Rough figures, taken from calculations and perturbed at random

When N on O's site next to Y on Hf's site in HfZrO4 [Pc] (an ordered alloy) is calculated with approximate HSE06 (remark: N_O–Y_Hf(+1) is lower with its parts further apart), the charge-state transition level (2+/+) referenced to the VBM is 1.93 eV. We ran approximate HSE06 on a magnesium atom occupying a hafnium lattice site next to an indium atom occupying a hafnium lattice site (Mg_Hf–In_Hf) in baddeleyite-type HfO2 and found that its binding energy E_b ((In_Hf–Mg_Hf)[-] from In_Hf[-] + Mg_Hf[0], positive means attraction) is 0.43 eV.